F-43m InSb(110) on P63/mmc YSF(0001) by ML-r²SCAN+rVV10 with HSE06 band edges → valence band lineup (InSb measured from YSF) 2.3 eV
non-crystalline W$_{0.56}$Ta$_{0.25}$Al$_{0.1}$Zr$_{0.09}$O$_{2.635}$ by ML-r²SCAN+rVV10 (remark: a learned potential made the glass) → mass density 5.6 g/cm3
ZrNbS$_{4}$ (2L) by ML-r²SCAN+rVV10 (remark: this method failed a lab check) → interlayer separation energy 0.33 J m-2
FeCo$_{2}$NiGe$_{4}$ (#187) by ML-r2SCAN meta-GGA → estimated band gap 0.0 eV
non-crystalline SiScMgTiO$_{x}$N$_{y}$ (Si:Sc:Mg:Ti = 67:18:8:7, O:N = 63:37) by ML-HSE06 hybrid DFT (remark: a learned potential made the glass) → estimated band gap including tail states 3.5 eV
LaSrSb$_{2}$ (#129) by ML-r2SCAN meta-GGA → bulk modulus 45 GPa
Bi8SrSe7 (Fm-3m) by ML-r2SCAN meta-GGA → bulk modulus 45 GPa
K6CuF8 (I4/mmm) by ML-r²SCAN+U → formation energy from the elements -2.7 eV per atom
non-crystalline As$_{16}$Ge$_{20}$Se$_{10}$Si$_{16}$Te$_{38}$ by an ML model of a learned potential → mass density 4.6 g/cm3
Ga$_{4}$GeAs$_{2}$Se (#121) by ML-r²SCAN+rVV10 → average lattice thermal conductivity κ$_{L}$ at 300 K without isotope scattering (Boltzmann transport equation, r2SCAN) 16 W m⁻¹ K⁻¹
BaTeO$_{3}$ (barium tellurite) (#14) by ML-HSE06+D3 → formation energy from the elements -2.0 eV per atom
monolayer BiOI on CoSi2(111) by ML-r²SCAN+rVV10 → ideal work of separation (unrelaxed) 0.3 J m-2
Sr2ZnBiP (P21/m), Na on Zn's site by ML-HSE06 hybrid DFT (remark: further charges may be stable) → (0/−) charge transition level above the VBM 0.0 eV
NiMnO$_{2}$F$_{2}$ (#65) by ML-r²SCAN+U and HSE06 → ε$_{s}$ 10
P-421m BaSe3(100) on Fm-3m PbS(100) by ML-r²SCAN+rVV10 with HSE06 band edges → valence band lineup (BaSe$_{3}$ measured from PbS) -1.3 eV
junction between β-Ga$_{2}$O$_{3}$ and β-Al$_{0.75}$In$_{0.5}$Ga$_{0.75}$O$_{3}$ on β-Al$_{0.5}$Ga$_{1.5}$O$_{3}$(001) by an ML model of a dielectric-dependent hybrid with spin–orbit coupling (remark: this method failed a lab check) → conduction band lineup (β-Al$_{0.75}$In$_{0.5}$Ga$_{0.75}$O$_{3}$ measured from β-Ga$_{2}$O$_{3}$) 0.0 eV
perovskite calcium metastannate, vanadium atom occupying a Sn lattice site by ML-r²SCAN with HSE06 band edges (remark: further charges may be stable) → (+/0) charge transition level above the VBM 2.7 eV
BeSnSiO$_{5}$(10$\bar{1}$) surface (#11) by ML-r2SCAN meta-GGA → surface energy 1.1 J m-2
V$_{12}$Rh$_{3}$Ir(10$\bar{1}$7) surface (#146) by ML-r2SCAN meta-GGA → work function φ 4.1 eV
film of Hf$_{3}$AlN(001) on In$_{4}$Se$_{3}$(010) by ML-r²SCAN+rVV10 with HSE06 band edges (remark: this method failed a lab check) → n-SBH 0.1 eV
LiLaGdSi2N5 (P21) by ML-r2SCAN meta-GGA → high-frequency dielectric constant ε$_{∞}$ (r2SCAN) 5.8
Sc2Te2S (R-3m), interstitial Sc by ML-r²SCAN+rVV10 with HSE06 band edges (remark: further charges may be stable) → (+/0) charge transition level above the VBM 0.7 eV
Sc$_{3}$Mn$_{2}$Mo$_{2}$W$_{3}$C$_{6}$N$_{4}$ (#156) by ML-r2SCAN meta-GGA → estimated band gap 0.0 eV
Bi$_{2}$Si$_{2}$Te$_{2}$O (#166) by ML-r²SCAN+D4 → modulus of elasticity in shear 17 GPa
film of Pt$_{3}$Tc on a-SiO$_{2}$ by ML-r2SCAN meta-GGA (remark: a learned potential made the glass; this method failed a lab check) → effective work function 5.0 eV
Sc$_{3}$RhGa$_{2}$(01$\bar{1}$4) surface (#164) by ML-r2SCAN meta-GGA → work function φ 3.8 eV
Y$_{2}$CoNi$_{9}$(010) surface (#44) by ML-r2SCAN meta-GGA → surface energy 2.1 J m-2
wurtz-stannite Cu$_{2}$CdSiS$_{4}$, point defect $\mathrm{Mg_{Cu}}$ by ML-r²SCAN with HSE06 band edges (remark: further charges may be stable) → (+/0) charge transition level above the VBM 2.3 eV
Mn$_{4}$Cu$_{2}$Ag$_{2}$C(114) surface (#139) by ML-r2SCAN meta-GGA → work function φ 4.3 eV
non-crystalline Sb$_{44}$Se$_{28}$Ti$_{28}$ by ML-r²SCAN with HSE06's shift (remark: a learned potential made the glass; this method failed a lab check) → estimated optical band gap (Tauc) 1.2 eV
non-crystalline As$_{26}$Ge$_{19}$Se$_{55}$ by ML-HSE06 hybrid DFT (remark: a learned potential made the glass) → estimated band gap (tail states excluded) 2.1 eV
NpRh2S (R3) by ML-r2SCAN meta-GGA → formation energy from the elements -1.0 eV per atom